Predictions of a model fitted to DFT (not simulated directly):

| Formula | Theory | Remark | Work of separation [J/m²] |
|---|---|---|---|
| Fm-3m Co2FeAl(110) on P42/mnm TiO2(100) | ML-r2SCAN+rVV10 | this method failed a lab check | 1.3 |